Surrogate-model predictions

YF3, Au atom at an interstitial site carrying total charge +1, orthorhombic by surrogate r2SCAN => hopping barrier for long-range diffusion 1.14 eV
bixbyite Sc2O3, Zn on Sc's site next to Zr on Sc's site by ML-predicted HSE06 => neutral complex dissociation energy 4.63 eV
wurtzite BeO (space group P63mc), first-neighbour pair formed by the V_O defect and Na at an interstitial site by surrogate HSE06 => binding energy (positive if they attract) (v_O(-1) + Na_i(+1) → v_O–Na_i(0)) 2.88 eV
hexagonal GeO2, Hf_Ge-Ti_Ge pair by estimated HSE06 => energy gain upon Hf_Ge(0) + Ti_Ge(0) → Hf_Ge–Ti_Ge(0) 0.05 eV
BN (space group P63/mmc), interstitial cadmium diffusion, hexagonal, charge +1 by ML-predicted r2SCAN => migration energy 0.17 eV
alpha-quartz SiO2 (space group P3221), single C interstitial with the As_O substitutional defect as its nearest neighbour by ML-estimated HSE06 (remark: shallow levels aren't counted) => 0/-1 level, VBM-referenced 5.19 eV
rutile SnO2, Zn substituting for Sn and C substituting for O on neighbouring sites by ML-predicted HSE06 => reaction energy gain for C_O(+4) + Zn_Sn(-2) → C_O–Zn_Sn(+2) 4.84 eV
hexagonal gallium nitride, pair made of the vanadium interstitial and nitrogen-site chlorine by ML-HSE06 => E_b for Fermi level at the conduction band minimum (> 0 is attractive) 0.66 eV
beta-Ga2O3 (space group C2/m), C_O-Cr_i complex by ML-predicted HSE06 (remark: shallow levels aren't counted) => energy of the +2/+1 transition below the conduction band bottom 1.58 eV
diamond, Ca_C bound to a nearest-neighbour C vacancy [+2] by ML-estimated HSE06 => activation energy for migration 8.22 eV
hexagonal La2O3, 1NN complex of Na on the La sublattice with the Ga_La substitutional defect by ML-predicted HSE06 => binding energy (positive if they attract) (Ga_La(0) + Na_La(0) → Ga_La–Na_La(0)) 0.57 eV
germanium, Te_i [+2] by estimated r2SCAN => energy barrier for diffusion (excluding formation) 1.33 eV
HfZrO4 (space group Pc), I migration by the interstitial mechanism, ordered ferroelectric, charge +1 by ML-estimated HSE06 => migration barrier 1.15 eV
TiO2 (space group I41/amd), Se(i)(+4), anatase by estimated HSE06 => migration barrier 1.83 eV
silicon, Be_i-H_i complex by ML-estimated HSE06 => binding energy (positive if they attract) (Be_i(0) + H_i(+1) → Be_i–H_i(+1)) 1.75 eV
zircon, ZrSiO4, gallium substituting for oxygen paired with the zirconium vacancy by ML-predicted HSE06 => binding energy associated with Ga_O(+1) + v_Zr(-4) → Ga_O–v_Zr(-3) 3.71 eV
monoclinic HfO2 (space group P21/c), F occupying one O site with Li at a site normally held by Hf as its nearest neighbour by estimated HSE06 (remark: shallow levels aren't counted) => transition level above valence band (+1/0) 0.82 eV
2H-WSe2, interstitial H next to interstitial Se by estimated HSE06 => binding energy for E_F pinned at mid-gap 0.25 eV
zinc-blende GaAs, nearest-neighbor pair of a gallium atom occupying an arsenic site and calcium at a gallium site by surrogate HSE06 => fixed-charge binding energy for Ca_Ga(-1) + Ga_As(+1) → Ca_Ga–Ga_As(0) 0.72 eV
3C-SiC, B on C's site next to interstitial Co by ML-HSE06 => complex binding energy for total charge +2 1.4 eV
wurtzite ZnO, single F interstitial and the Ag_Zn substitutional defect on neighbouring sites by surrogate HSE06 (remark: shallow levels aren't counted) => position of the -1/-2 level above the VBM 1.89 eV
monoclinic ZrO2, Sc occupying one Zr site paired with a single P atom replacing O at nearest-neighbour distance by ML-predicted HSE06 => binding energy of the +1 complex 0.86 eV
wurtzite AlN (space group P63mc), complex of Sr at an Al site and interstitial N by ML-predicted HSE06 (remark: shallow levels aren't counted) => energy of the -2/-4 transition above the valence band top 5.29 eV
zinc-blende BAs, extra, interstitial boron atom beside substitutional germanium on the boron sublattice by ML-predicted HSE06 => stabilization energy of the pair in Ge_B(+1) + B_i(+1) → Ge_B–B_i(+2) -0.43 eV
beta-Si3N4, defect pair of a vanadium interstitial defect and a missing silicon atom by ML-estimated HSE06 hybrid DFT => association energy (Fermi energy at the valence band edge, positive = bound) 3.54 eV
zinc-blende CdTe, Ga on Cd's site next to Sn on Cd's site by ML-predicted HSE06 => binding energy, neutral complex from neutral partners 0.17 eV
litharge-type SnO, complex of beryllium substituting for tin and a cobalt atom at an interstitial site by ML-estimated HSE06 => binding energy with the Fermi level at the conduction band's bottom 1.45 eV
2H-MoS2 (space group P63/mmc), B on Mo's site next to Y on Mo's site by ML-estimated HSE06 (remark: shallow levels aren't counted) => transition level above valence band (-1/-2) 0.64 eV
bixbyite In2O3 (space group Ia-3), substitutional Ga on the In sublattice beside an As atom occupying an In site by surrogate HSE06 => binding energy for all-neutral constituents 0.09 eV
SrTiO3 (space group I4/mcm), Ge in interstitial configuration in charge state 0, tetragonal by ML-predicted r2SCAN => migration enthalpy 0.94 eV
α-Al2O3, Ti_Al-K_i complex by ML-estimated HSE06 => binding energy of the pair in charge state +1 0.18 eV
crystalline InGaZnO4, with Ga and Zn ordered in rows, Li on Zn's site next to interstitial Na by estimated HSE06 => stabilization energy of the pair in Li_Zn(-1) + Na_i(+1) → Li_Zn–Na_i(0) 0.65 eV